Estimates from a network trained on simulations for known or invented materials (not simulated directly).

We ran ML-hybrid DFT (HSE06) on the point defect Cd_Ge in GeS₂ (I4₁/acd, #142) (remark: further charges may be stable) and found that its (-1/0) defect level above the top of the valence band is 1.11 eV.
We ran ML-DFT (r2SCAN) on Pb₂CaBa₃O₆ (P-3m1, #164) and found that its electronic part of the relative permittivity at the r²SCAN level is 4.36.
We ran ML-r2SCANh on Ga₂Sr₂O₅ (Pbca, #61) and found that its clamped-ion dielectric permittivity ε(∞) is 3.20.
When CeFeGe2 (P-1) is calculated with ML-DFT (r2SCAN), the predicted Eg is 0.00 eV.
When HfY₂O₅ (Pnma, #62) is calculated with ML-DFT (r2SCAN), the electron band mass is 0.81 m0.
When the AgTaO₃–Ca₀.₅Pb₀.₅SnO₃ heterointerface on AgNbO₃(001) is calculated with an ML model of a dielectric-dependent hybrid + spin-orbit coupling (remark: this method failed a lab check), the VBO (AgTaO₃ relative to Ca₀.₅Pb₀.₅SnO₃) is -0.28 eV.
When YNi4Al8 (I4/mmm) is calculated with ML-DFT (r2SCAN), the plasma frequency is 4.15 eV.
When Ge₃₈Si₁₈Te₄₄ glass is calculated with ML-r2SCAN with HSE06's shift (remark: a learned potential made the glass; this method failed a lab check), the predicted Tauc optical gap is 0.59 eV.
When the monoclinic BiVO₄ (010)/tetragonal ZrO₂ (001) interface is calculated with ML-r2SCAN+rVV10 (remark: this method failed a lab check), the work of separation W_sep is 2.10 J/m^2.
We ran ML-r2SCAN+rVV10 with HSE06 band edges on the interface between Cr (110) and rock salt-structured NaF (001) and found that its n-type Schottky barrier is 3.02 eV.
We ran ML-DFT (r2SCAN) on the amorphous SiO₂/HfO₂ interface modified by an oxide layer of 75 at.% Ti and 25 at.% Tc on a cation basis (remark: a learned potential made the glass; this method failed a lab check; the HfO2 is largely crystalline) and found that its ΔVth is -0.243 V.
When the Nb₄O₅ (100)/SrMg₂N₂ (0001) interface is calculated with ML-r2SCAN+rVV10 (remark: this method failed a lab check), the work of separation W_sep is 2.21 J/m^2.
When the (0001) facet of Be₂Ti (P6/mmm, #191) is calculated with ML-r2SCAN+rVV10, the surface energy σ is 2.81 J/m^2.
We ran ML-DFT (r2SCAN) on the (100) facet of Sn₂BeMgRb₄P₇ (I-4, #82) (from the bulk band edges) and found that its ionization potential is 3.58 eV.
When the (010) facet of AlY₃Si₃ (Cmcm, #63) is calculated with an ML model of the study of adsorption in HSE06+D4 (starting from r2SCAN's structures), the adsorption energy of oxygen from HSE06 with the D4 dispersion correction is -1.80 eV.
When a ZrZn/AlGaAs₂ (001) stack is calculated with ML-DFT (r2SCAN), the γ_int is -0.04 J/m^2.
When the (001) facet of Mo₂Te₃ (P-1, #2) is calculated with an ML model of the study of adsorption in HSE06 (starting from r2SCAN's structures), the HSE06 adsorption energy of F is 0.37 eV.
When a dilute Sr impurity in Ta (P6₃/mmc, #194) is calculated with ML-DFT (r2SCAN), the solution energy relative to the elemental solute is 4.23 eV.
We ran ML-DFT (r2SCAN) on glassy 63.4HfO2·23ZrO2·9.3Al2O3·4.4TiO2 (remark: a learned potential made the glass) and found that its DC dielectric constant is 18.9.
When AlSiHfOxNy glass (Al:Si:Hf = 42:35:23, O:N = 87:13) is calculated with ML-r2SCAN+rVV10 (remark: a learned potential made the glass), the dens. is 4.58 g/cm^3.
We ran ML-r2SCAN with HSE06 band edges on an YNi/Ge (100) stack (remark: this method failed a lab check) and found that its n-type Schottky barrier is 0.31 eV.
We ran ML-DFT (r2SCAN) on NbBa₂O₃N (Immm, #71) and found that its static dielectric constant κ is 59.6.
When one gallium and one hafnium atom with their lattice sites swapped in GaHf₃ (Pm-3n, #223) (charge: 0) is calculated with ML-DFT (r2SCAN), the energy required to interchange two atoms on nearby lattice sites is 1.43 eV.
When monolayer Bi2Se3 on NiAl(110) is calculated with ML-r2SCAN+rVV10 with HSE06 band edges (remark: this method failed a lab check), the n-type Schottky barrier is -0.71 eV.
We ran an ML model of the study of a defect (r2SCAN, against HSE06's band edges) on interstitial H in HfZrO4 (P-4m2) (remark: further charges may be stable) and found that its formation energy of the defect with the Fermi level at mid-gap, under growth conditions that favour it is 1.19 eV.
When Ta₀.₆₁La₀.₂₃Hf₀.₁₆O₂.₁₉ glass is calculated with ML-r2SCAN with HSE06's shift (remark: a learned potential made the glass; this method failed a lab check), the predicted Tauc optical gap is 4.88 eV.
We ran ML-r2SCAN+rVV10 with HSE06 band edges on the ScAl₃ (110)/AlSb (110) interface (remark: this method failed a lab check) and found that its n-type Schottky barrier is 1.01 eV.
We ran ML-r2SCAN+rVV10 with HSE06 band edges on I4/mcm Zr2Ni(101) on Pnma SrZrO3(001) (remark: this method failed a lab check) and found that its n-type Schottky barrier is 0.77 eV.
We ran ML-r2SCAN+rVV10 on RuAl(110) on V2C(110) (ζ-Fe2N structure) (remark: this method failed a lab check) and found that its work of separation W_sep is 4.29 J/m^2.
When Cd₆CoS₇HBr (P-1, #2) is calculated with ML-hybrid DFT (HSE06), the predicted Eg is 2.42 eV.
When the point defect V_P× in Ni₂CaP₂ (I4/mmm, #139) (P-rich) is calculated with ML-DFT (r2SCAN), the defect formation energy is 2.73 eV.
When the point defect C_Zn in Zn₂Si₂Ge₃SbAs₄ (P2, #3) is calculated with ML-r2SCAN with HSE06 band edges (remark: further charges may be stable), the (-1/0) defect level above the top of the valence band is 0.58 eV.